Machine-learning estimates, not calculations

Calculations on PdHg(111) on a SiC(100) [F-43m] substrate with surrogate r2SCAN+rVV10 (remark: this method failed a lab check: work of separation) yield a work per unit area to separate the interface into two free surfaces of 3.8 J m-2.